Estimated by a model fitted to DFT

estimated hybrid DFT (HSE06) predicts that a complex of silver replacing gallium and carbon replacing nitrogen in GaN has an association energy for Fermi energy at the conduction band edge (energy cost of separating the pair) of -1.42 eV. ML-hybrid DFT (HSE06) predicts that a complex of phosphorus replacing silicon and the copper interstitial in alpha-quartz SiO2 (remark: shallow levels aren't counted) has an E(2-/0) - E_VBM of 7.15 eV. ML-predicted hybrid DFT (HSE06) predicts that a complex of the sodium interstitial and an oxygen self-interstitial in monoclinic Ga2O3 (remark: shallow levels aren't counted) has an E(-/+) - E_VBM of 2.66 eV. ML-hybrid DFT (HSE06) predicts that a complex of substitutional bismuth and the copper interstitial in Si (remark: shallow levels aren't counted) has an E(+/2+) - E_VBM of 0.62 eV. ML-hybrid DFT (HSE06) gives a complex of scandium replacing zirconium and tellurium replacing oxygen in monoclinic ZrO2 (space group P21/c, #14) an association energy for (Sc_Zr–Te_O) (q = +3) from Sc_Zr (q = -1) + Te_O (q = +4) (energy cost of separating the pair) of 1.67 eV. ML-predicted hybrid DFT (HSE06) predicts that Ca on Al's site next to interstitial Li in θ-Al2O3 (space group C2/m) has an association energy for (Ca_Al–Li_i) (q = 0) from Ca_Al (q = -1) + Li_i (q = +1) (energy cost of separating the pair) of 0.75 eV. ML-predicted hybrid DFT (HSE06) predicts that a complex of carbon on the silicon site and yttrium replacing silicon in 4H-SiC (space group P63mc, #186) (remark: shallow levels aren't counted) has an E(-/0) - E_VBM of 1.24 eV. ML-estimated hybrid DFT (HSE06) predicts that a complex of carbon replacing oxygen and the beryllium interstitial in ferroelectric orthorhombic HfO2 has an association energy for (C_O–Be_i) (q = -4) from C_O (q = -2) + Be_i (q = -2) (energy cost of separating the pair) of -0.02 eV.